Surrogate-model predictions

P-3m1 BaMg2As2(0001) on R-3m LaCuO2(11-20) by estimated r²SCAN+rVV10 → W_sep 0.93 J/m²
Fd-3m LiZn(110) on Fm-3m SrF2(110) by estimated r²SCAN+rVV10 (remark: this method failed a lab check: work of separation) → W_sep 1.08 J/m²
R-3m RbSmO2(10-11) on P63mc BeO(10-10) by estimated r²SCAN+rVV10 → W_sep 0.27 J/m²
Pm-3m YPd3(111) on Pnnm PtGe2(010) by estimated r²SCAN+rVV10 → W_sep 2.6 J/m²
Fm-3m Ni(100) on C2/m Ni3Sn4(100) by estimated r²SCAN+rVV10 → W_sep 3.44 J/m²
Fd-3m Gd2Sn2O7(110)/Cmcm Gd3NbO7(100) junction by estimated r²SCAN+rVV10 → W_sep 1.88 J/m²
Pnma Ru2Si(100)/P6/mmm VB2(10-11) junction by estimated r²SCAN+rVV10 → W_sep 4.24 J/m²
Pna2_1 MgSiN2(100)/C2/m GaTe(20-1) junction by estimated r²SCAN+rVV10 → W_sep 0.4 J/m²
Pm-3m ThTe(110)/R-3m KLaO2(10-14) junction by estimated r²SCAN+rVV10 (remark: this method failed a lab check: work of separation) → W_sep 0.96 J/m²
F-43m GaAs(100)/P6_3/mmc MgMoN2(10-12) junction by estimated r²SCAN+rVV10 → W_sep 1.44 J/m²
Im-3m Li(110)/P4/mbm Nb3Si2(110) junction by estimated r²SCAN+rVV10 → W_sep 2.34 J/m²
Fm-3m TiC(100)/I4/mcm V5Si3(100) junction by estimated r²SCAN+rVV10 → W_sep 3.51 J/m²
I4/mmm TiAl3(112)/I4_1/amd ScPO4(110) junction by estimated r²SCAN+rVV10 (remark: this method failed a lab check: work of separation) → W_sep 0.83 J/m²
C2/m Nb2Se(001)/Im-3m Nb(100) junction by estimated r²SCAN+rVV10 → W_sep 2.61 J/m²
F-43m GaN(110) on Cmcm AgCuS(010) by estimated r²SCAN+rVV10 → W_sep 0.96 J/m²
P6_3/mmc Zr(10-10)/Pnma BaCeO3(010) junction by estimated r²SCAN+rVV10 (remark: this method failed a lab check: work of separation) → W_sep 2.16 J/m²
Pmc2_1 AlGaN2(010) [wurtzite (10-10)]/Immm K2PtS2(011) junction by estimated r²SCAN+rVV10 → W_sep 0.61 J/m²
P6_3/mmc AuSn(10-11)/P4_32_12 Y2Ge2O7(001) junction by estimated r²SCAN+rVV10 (remark: this method failed a lab check: work of separation) → W_sep 0.9 J/m²
P6_3/mmc Cr2AlC(0001)/Fm-3m YSb(100) junction by estimated r²SCAN+rVV10 → W_sep 2.66 J/m²
Pm-3m Ni3Si(110)/I4/mmm BaO2(001) junction by estimated r²SCAN+rVV10 (remark: this method failed a lab check: work of separation) → W_sep 2.39 J/m²
Im-3m Mo(110)/Fd-3m MgSc2S4(110) junction by estimated r²SCAN+rVV10 (remark: this method failed a lab check: work of separation) → W_sep 1.82 J/m²
Ag(001) on a scheelite-type CaWO4(001) substrate by estimated r²SCAN+rVV10 (remark: this method failed a lab check: a work of adhesion's change between two substrates) → W_sep 0.5 J/m²
Al(001) on an orthorhombic perovskite-type NaTaO3(120) substrate by estimated r²SCAN+rVV10 (remark: this method failed a lab check: a work of adhesion's change between two substrates) → W_sep 0.67 J/m²
P4/mmm MnIr(110) on C2/m CoGe(001) by estimated r²SCAN+rVV10 → W_sep 4.31 J/m²
Fm-3m NbC(100)/I4_1/amd ScVO4(110) junction by estimated r²SCAN+rVV10 (remark: this method failed a lab check: work of separation) → W_sep 1.19 J/m²
Fm-3m DyH2(110) on P63/mmc Ti(10-11) by estimated r²SCAN+rVV10 → W_sep 2.36 J/m²
I-42m Cu2ZnGeSe4(103)/F-43m AlAs(110) junction by estimated r²SCAN+rVV10 → W_sep 0.69 J/m²
Fm-3m Al(100) on I4/mcm Ta2B(101) by estimated r²SCAN+rVV10 → W_sep 4.12 J/m²
Ag(111) on TiO2-ended SrTiO3(001) (cubic perovskite structure) by estimated r²SCAN+rVV10 (remark: this method failed a lab check: a work of adhesion's change between two substrates) → W_sep 0.86 J/m²
I4/m Nb5Te4(100) on Pm-3n Nb3Sn(110) by estimated r²SCAN+rVV10 → W_sep 1.89 J/m²
Pnnm Ti2Se(010)/P-3m1 PdTe2(0001) junction by estimated r²SCAN+rVV10 → W_sep 2.16 J/m²
Pm-3n Mo3Si(100)/Pbca HfO2(001) junction by estimated r²SCAN+rVV10 (remark: this method failed a lab check: work of separation) → W_sep 2.22 J/m²